Surrogate-model predictions

monoclinic zirconium(IV) oxide, complex formed by a Hf substitutional on Zr and the K interstitial
functional: estimated HSE
binding energy (positive if they attract) (Hf_Zr(0) + K_i(-1) → Hf_Zr–K_i(-1)): 0.11 eV

low quartz (silicon(IV) oxide), complex formed by a F substitutional on O and a S substitutional on O
functional: ML-predicted HSE
remark: shallow levels aren't counted
transition level above valence band (+1/-1): 5.11 eV

monoclinic hafnium(IV) oxide in P2$_1$/c, complex formed by a Ca substitutional on Hf and a Mo substitutional on Hf
functional: surrogate HSE
remark: shallow levels aren't counted
transition level above valence band (+2/0): 0.73 eV

4H-carborundum, complex formed by a Br substitutional on C and a Te substitutional on C
functional: ML-HSE
remark: shallow levels aren't counted
transition level above valence band (+1/0): 2.65 eV

cubic yttrium sesquioxide in Ia-3, complex formed by a P substitutional on Y and the Co interstitial
functional: ML-estimated HSE
remark: shallow levels aren't counted
transition level below conduction band (-3/-4): 0 eV

wurtzite GaN in P63mc, Cd on Ga's site next to Hf on Ga's site
functional: estimated HSE
remark: shallow levels aren't counted
transition level above valence band (+1/0): 0.07 eV

indium monophosphide, complex formed by an In antisite on the P site and a Sc substitutional on In
functional: ML-estimated HSE
remark: shallow levels aren't counted
transition level above valence band (+2/+1): 0.2 eV

gallium monophosphide, migration of the Cu interstitial, 2+ charge state
functional: ML-predicted r²SCAN
migration barrier: 0.52 eV

bixbyite In2O3 in Ia-3, interstitial Cr next to interstitial vanadium (V, which isn't a vacancy)
functional: ML-predicted HSE
remark: shallow levels aren't counted
transition level above valence band (+6/+5): 0.72 eV

diamond cubic Si in Fd-3m, interstitial Fe next to interstitial Fe
functional: estimated HSE
remark: shallow levels aren't counted
transition level above valence band (+2/+1): 0.39 eV

theta-aluminum(III) oxide, complex formed by a P substitutional on Al and the N interstitial
functional: estimated HSE
binding energy (positive if they attract) (between neutral defects): 2.77 eV

magnesium monoxide, complex formed by a S substitutional on O and a vacancy on the O sublattice
functional: ML-predicted HSE
remark: shallow levels aren't counted
transition level above valence band (+1/0): 3.9 eV